Approximate values: calculated results with some random noise added.

For the complex formed by an O vacancy defect and a Mg dopant on an In site in bixbyite diindium trioxide, we find the approximate r2SCAN E_rel (lowest found at r = 4.34 Å, q = +1, zero at the nearest pair) to be 0.51 eV.
For the P-for-Si substitution in layer 2 of a-Ti₀.₅₀Si₀.₅₀/Si interface sample 11 (site 1, NN: 1 Ti + 4 Si), approximate HSE06 + SOC gives the energy of segregation from the bulk as about -0.6 eV.
For the metastable (-1/0) acceptor level below the conduction band of P on Si's site next to Y on Hf's site in HfSiO4 (I41/amd), approximate HSE06 yields 0.15 eV.
Q: What is the approximate r2SCAN ΔE_seg (bulk Ge → interface) for the Ge/Si(110) heterojunction with Br incorporated interstitially at the interface (0.8×10¹⁴ atoms/cm²) (remark: another sort of site lies lower)? A: 0.0 eV.
The approximate r2SCAN value of the (+1/+2) double donor level above the valence band for the complex formed by an O vacancy defect and a La dopant on a Hf site in ferroelectric orthorhombic hafnium(IV) oxide is about -0.4 eV.
This section concerns the complex formed by an As vacancy defect and an O dopant on an As site in ZB gallium monoarsenide (remark: the host may rearrange around O_As–v_As(0); O_As–v_As(-2) can rearrange into a lower defect; the host may rearrange around O_As–v_As(-2); O_As–v_As can rearrange into a lower defect), whose (-2/0) transition level above the valence band in approximate HSE06 is about 0.98 eV.
The entry for 1L ZrS₃ contacted by Re (0001) (remark: the sheet didn't stay whole) records the approximate r2SCAN+rVV10 unrelaxed work of adhesion as about 3.3 J m-2.
For the MoSi₂N₄/GeS vdW heterojunction (remark: this method failed a lab check: barrier for holes), the approximate r2SCAN+rVV10 with HSE06 band edges valence band lineup (GeS measured from MoSi₂N₄) is 0.4 eV.
The migration barrier in the (0 0 1) plane that approximate r2SCAN assigns to interstitial La (Laᵢ) diffusion in aluminium nitride (AlN) (#186, wurtzite, 3+ charge state) (remark: In r2SCAN a form with the displaced host atom further from the guest, or the host further rearranged, lies up to 1.0 eV below the lowest compact form) is about 1.59 eV.
For the complex formed by an Y dopant on a Hf site and a C dopant on an O site in monoclinic hafnium(IV) oxide, we find the approximate HSE06 pair binding energy (positive if bound) for EF = Ev + Eg/2 to be 1.32 eV.
The approximate r2SCAN+rVV10 with HSE06 band edges functional places the conduction band lineup (MgTiO₃ measured from Bi₄Si₃O₁₂) for MgTiO₃ (10-14) on Bi₄Si₃O₁₂ (110) at -0.4 eV.
With exchange and correlation described by approximate r2SCAN, the energy at the substitutional site in the sixth Si atomic layer relative to the main interface site for C incorporated on Ge or Si sites at the boundary between the Si₀.₅Ge₀.₅ layer and the underlying Si(111) (1.95×10¹⁴ atoms/cm²) (remark: the alloy is an ordered stand-in) is about 0.06 eV.
Q: What is the approximate HSE06 + SOC conduction band lineup (Zn₀.₈₁₂₅Cd₀.₁₈₇₅S measured from GaAs₀.₃₇₅P₀.₆₂₅) for the GaAsP (62.5% P)–ZnCdS (81.25% Zn) heterointerface, coherently strained to (110)-oriented Al₀.₄₃₇₅Ga₀.₅₆₂₅P (remark: this method failed a lab check: barrier for electrons)? A: about -0.15 eV.
